A fitted model's guesses for materials that may not exist (not simulated directly).

Calculations on a-Sr$_{0.8}$Zr$_{0.2}$O$_{1.2}$ on a gallium phosphide substrate with ML-r2SCAN with hybrid band edges (remark: a learned potential made the glass; this method failed a lab check) yield a conduction band discontinuity (Sr$_{0.8}$Zr$_{0.2}$O$_{1.2}$ minus GaP) of 0.87 eV. With ML-r2SCAN with hybrid band edges, we obtain for a-Ca$_{0.9}$Al$_{0.1}$Tm$_{1.05}$ on a gallium nitride substrate (remark: a learned potential made the glass; this method failed a lab check; 4f levels left out) a conduction band discontinuity (Ca$_{0.9}$Al$_{0.1}$Tm$_{1.05}$ minus GaN) of 0.76 eV. With ML-r2SCAN with hybrid band edges, we obtain for a-Nd$_{0.8}$B$_{0.2}$O$_{1.5}$ on a gallium phosphide substrate (remark: a learned potential made the glass; this method failed a lab check; 4f levels left out) a conduction band discontinuity (Nd$_{0.8}$B$_{0.2}$O$_{1.5}$ minus GaP) of 1.47 eV. With ML-r2SCAN with hybrid band edges, we obtain for a-Ba$_{0.7}$Si$_{0.3}$O$_{1.3}$ on a single-layer molybdenum ditelluride substrate (remark: a learned potential made the glass; this method failed a lab check) a conduction band discontinuity (Ba$_{0.7}$Si$_{0.3}$O$_{1.3}$ minus MoTe$_2$) of 2.99 eV. With ML-r2SCAN with hybrid band edges, we obtain for a-Tm$_{0.9}$La$_{0.1}$O$_{1.5}$ on a silicon substrate (remark: a learned potential made the glass; this method failed a lab check; 4f levels left out) a conduction band discontinuity (Tm$_{0.9}$La$_{0.1}$O$_{1.5}$ minus Si) of 1.67 eV. Calculations on amorphous Ti0.6Sc0.4O1.8 on GaN with ML-r2SCAN with hybrid band edges (remark: a learned potential made the glass; this method failed a lab check) yield a conduction band discontinuity (Ti$_{0.6}$Sc$_{0.4}$O$_{1.8}$ minus GaN) of 0.90 eV. Calculations on a-Hf$_{0.6}$Y$_{0.4}$O$_{1.8}$ on a SiGe$_3$ substrate with ML-r2SCAN with hybrid band edges (remark: a learned potential made the glass; this method failed a lab check) yield a conduction band discontinuity (Hf$_{0.6}$Y$_{0.4}$O$_{1.8}$ minus SiGe$_3$) of 2.41 eV. With ML-r2SCAN with hybrid band edges, we obtain for a-Al$_{0.9}$Lu$_{0.1}$O$_{1.5}$ on a 4H-SiC substrate (remark: a learned potential made the glass; this method failed a lab check) a conduction band discontinuity (Al$_{0.9}$Lu$_{0.1}$O$_{1.5}$ minus 4H-SiC) of 0.91 eV. Calculations on a-Al$_{0.7}$Si$_{0.3}$O$_{1.2}$N$_{0.3}$ on a SiGe substrate with ML-r2SCAN with hybrid band edges (remark: a learned potential made the glass; this method failed a lab check) yield a conduction band discontinuity (Al$_{0.7}$Si$_{0.3}$O$_{1.2}$N$_{0.3}$ minus SiGe) of 2.21 eV. With ML-r2SCAN with hybrid band edges, we obtain for a-Ti$_{0.8}$Y$_{0.2}$O$_{1.9}$ on a 4H-SiC substrate (remark: a learned potential made the glass; this method failed a lab check) a conduction band discontinuity (Ti$_{0.8}$Y$_{0.2}$O$_{1.9}$ minus 4H-SiC) of -0.41 eV. Calculations on a-Y$_2$Hf$_2$O$_7$ on a gallium nitride substrate with ML-r2SCAN with hybrid band edges (remark: a learned potential made the glass; this method failed a lab check) yield a conduction band discontinuity (Y$_2$Hf$_2$O$_7$ minus GaN) of 1.68 eV. With ML-r2SCAN with hybrid band edges, we obtain for amorphous Ti0.9Zr0.1O2 on monolayer WSe2 (remark: a learned potential made the glass; this method failed a lab check) a conduction band discontinuity (Ti$_{0.9}$Zr$_{0.1}$O$_2$ minus WSe$_2$) of -0.31 eV. With ML-r2SCAN with hybrid band edges, we obtain for a-Si$_2$Y$_2$O$_7$ on a gallium nitride substrate (remark: a learned potential made the glass; this method failed a lab check) a conduction band discontinuity (Si$_2$Y$_2$O$_7$ minus GaN) of 2.76 eV. Calculations on a-Sr$_{0.7}$Zr$_{0.3}$O$_{1.3}$ on a gallium nitride substrate with ML-r2SCAN with hybrid band edges (remark: a learned potential made the glass; this method failed a lab check) yield a conduction band discontinuity (Sr$_{0.7}$Zr$_{0.3}$O$_{1.3}$ minus GaN) of 1.55 eV. Calculations on a-Nd$_{0.6}$Ga$_{0.4}$O$_{0.91}$N$_{0.39}$ on a gallium arsenide substrate with ML-r2SCAN with hybrid band edges (remark: a learned potential made the glass; this method failed a lab check; 4f levels left out) yield a conduction band discontinuity (Nd$_{0.6}$Ga$_{0.4}$O$_{0.91}$N$_{0.39}$ minus GaAs) of 1.11 eV. Calculations on a-Sc$_{0.8}$Ta$_{0.2}$O$_{1.7}$ on a 4H-SiC substrate with ML-r2SCAN with hybrid band edges (remark: a learned potential made the glass; this method failed a lab check) yield a conduction band discontinuity (Sc$_{0.8}$Ta$_{0.2}$O$_{1.7}$ minus 4H-SiC) of 0.50 eV.